Estimates from a network trained on simulations for known or invented materials.

Calculations on CdZn$_{3}$(CN$_{2}$)$_{4}$ (I$\bar{4}$2m, tetragonal) with ML-DFT (r2SCAN) yield a cohesive energy of 4.8 eV/atom.
With ML-r2SCAN with spin–orbit coupling, we obtain for BSb$_{3}$N$_{6}$ (P2$_{1}$/c, monoclinic) a valence spin splitting of 0.0 meV.
With ML-r2SCAN+rVV10, we obtain for FeMgNI (R-3m) a cohesive energy of 3.8 eV/atom.
Calculations on BaSrTiO$_{4}$ (Pnma, orthorhombic) with ML-DFT (r2SCAN) yield a volume of 16 Å³/atom.